Surrogate-model predictions for materials that may not exist (not simulated directly):

When triclinic RbV3O6(TeO3)2 in P-1, triclinic is calculated with ML-DFT-r2SCAN, the hole effective mass is 4 m0.
When the HfO2/Cr3W interface is calculated with ML-DFT-r2SCAN (remark: a learned potential made the glass; this method failed a lab check), the effective work function is 3.9 eV.
When the (010) facet of orthorhombic Mg3Zn11 in Immm, orthorhombic is calculated with ML-RPBE, the RPBE adsorption energy of H is 0.1 eV.
When tetragonal K2BaAsP in I4mm, tetragonal is calculated with ML-DFT-r2SCAN, the formation enthalpy is -0.7 eV/atom.
When the a-SiO2/a-HfO2 interface with P–Pb oxide interlayer (cation ratio 75:25) is calculated with ML-DFT-r2SCAN (remark: a learned potential made the glass; this method failed a lab check; the HfO2 is largely crystalline), the threshold voltage shift ΔV_th is -0.70 V.
When amorphous Ge31Sn9Si42Te18 is calculated with ML-r2SCAN with HSE06's shift (remark: a learned potential made the glass; this method failed a lab check), the estimated Tauc gap is 0.5 eV.
When tetragonal Sr4In2PbCl12 in I4/m, tetragonal is calculated with ML-r2SCAN+rVV10, the hole effective mass is 2.1 m0.
When tetragonal NdAg2Zn2(VO4)3 in I-42d, tetragonal is calculated with ML-DFT-r2SCAN, the bulk modulus is 106 GPa.
We ran ML-DFT-r2SCAN on trigonal MgSi7C7 in P3m1, trigonal and found that its r2SCAN electronic dielectric constant is 6.9.
We ran ML-HSE06 + spin-orbit coupling on the Zn0.0625Cd0.9375Se0.9375Te0.0625–Al0.625Ga0.375As0.4375Sb0.5625 heterointerface on AlAs0.55Sb0.45(001) (remark: this method failed a lab check) and found that its CBO (Al0.625Ga0.375As0.4375Sb0.5625 relative to Zn0.0625Cd0.9375Se0.9375Te0.0625) is 1.2 eV.
We ran ML-DD-RSH-CAM on a N vacancy (V_{N}) in cubic MoN2 in Fd-3m, cubic (remark: further charges may be stable) and found that its trap level E_t − E_v (0/+) is 1.3 eV.
We ran an ML model of the study of a defect (r2SCAN, against HSE06's band edges) on interstitial Cl in MgSiO3 in Pbcn (remark: further charges may be stable) and found that its energy of formation of the defect with the Fermi energy at the gap centre, in the growth limit that favours it is 3.7 eV.